Surrogate-model predictions

interface between CuZn(110) and SiO2(101) (α-cristobalite structure) by ML-r2SCAN+rVV10 (remark: this method failed a lab check: a work of adhesion's change between two substrates) → work of interfacial separation per unit area 0.29 J/m^2